Predictions of a model fitted to DFT for known or invented materials (not first-principles results).

Calculations on amorphous Al0.49B0.28Ti0.23O1.615 with ML-r2SCAN meta-GGA (remark: a learned potential made the glass) yield a dielectric constant κ (static) of 9.7.
Calculations on amorphous Ga55Sn41Zn4 oxide with ML-r2SCAN meta-GGA (remark: a learned potential made the glass) yield a dielectric constant κ (static) of 13.1.